Values estimated by a neural network for possibly hypothetical materials (not simulated directly).

[ML-DFT-r2SCAN] amorphous niobium silicon oxide (Si/(Nb+Si) = 0.35) (remark: a learned potential made the glass): ε(0) = 12.8
[ML-DFT-r2SCAN] amorphous Ti55Bi32W13 oxide (remark: a learned potential made the glass): ε(0) = 28.8
[ML-DFT-r2SCAN] amorphous Ge–As–Se (9 at.% Ge, 21 at.% As and 70 at.% Se) (remark: a learned potential made the glass): ε(0) = 9.3
[ML-DFT-r2SCAN] amorphous La71Ta29 oxide (remark: a learned potential made the glass): ε(0) = 23.6
[ML-DFT-r2SCAN] amorphous tantalum titanium hafnium zirconium oxide (Ti/(Ta+Ti+Hf+Zr) = 0.24, Hf/(Ta+Ti+Hf+Zr) = 0.18, Zr/(Ta+Ti+Hf+Zr) = 0.07) (remark: a learned potential made the glass): ε(0) = 20.7
[ML-DFT-r2SCAN] amorphous Si–As–Se (25 at.% Si, 8 at.% As and 67 at.% Se) (remark: a learned potential made the glass): ε(0) = 6.37
[ML-DFT-r2SCAN] amorphous Sc78Te19Mo3 oxide (remark: a learned potential made the glass): ε(0) = 19.6
[ML-DFT-r2SCAN] amorphous Mo41C49Mn10 at 2.373 g/cm³ (remark: a learned potential made the glass): ε(0) = 16.0